Estimates, from a fitted model

Columns: ML-estimated lattice parameter [Å]; ML-estimated Debye temperature [K]; ML-estimated formation energy [eV/atom]; ML-estimated thermal conductivity k [W/m·K]; ML-estimated Young's modulus [GPa]
hexagonal Mn₀.₆₇Co₀.₃₃NiGe (P6₃/mmc) 4.16, 351, -0.33, 10.5, 163
cubic Ba1 Ni4 Sb10 Sn2 (Im3̄) 10.0, 251, -0.31, 11.3, 106
cubic HfAl₀.₄₄Zn₂.₅₆ (Pm3̄m) 4.96, 317, -0.34, 28.6, 151
cubic Be2 O1 (Fm3̄m) 4.06, 1110, -1.87, 59, 256
MnBe12 (I4/mmm) 7.5, 1026, -0.08, 40.9, 282
tetragonal In1 S5 Sn2 (I4/mcm) 8.0, 231, -0.57, 1.19, 47.9
La0.8Zr0.2Zn (Pm-3m) 4.59, 220, -0.32, 10.4, 66
cubic Co3 O12 Si3 Ti2 (Ia3̄d) 10.9, 660, -2.64, 3.42, 212